CdPdSn2O7 in Cmcm | ML-HSE06 hybrid DFT | predicted band gap 2.46 eV